orthorhombic La2NCl3(100) (Ibam) was studied in ML-r²SCAN+rVV10, where its ionization energy equals 6.45 eV.
Within ML-r2SCAN meta-GGA, a dilute In solute in Ta (Im-3m) is found to have a heat of solution from its element of 0.12 eV.
Within ML-r²SCAN+rVV10, amorphous As37In13Se50 (remark: a learned potential made the glass) is found to have a formation energy of -0.18 eV/atom.
Within ML-r²SCAN+rVV10, monoclinic CsCdNbS4 (P21/m) is found to have an electron effective mass of 1.99 electron masses.
Within ML-r2SCAN meta-GGA, the (100) surface of Ca8As2Se5 (P21/c) is found to have an ionization energy of 3.97 eV.
Within ML-r2SCAN meta-GGA, orthorhombic LaNb2O6Cl (Pnma) is found to have a bulk modulus of 112 GPa.
Within ML-r2SCAN meta-GGA, orthorhombic Hf3Nb3Fe3B14Rh (C222) is found to have a shear modulus of 196 GPa.
Within ML-r²SCAN+rVV10, monoclinic Mn10H10Cl2 (P21) is found to have a hole mass of 5.5 m_e.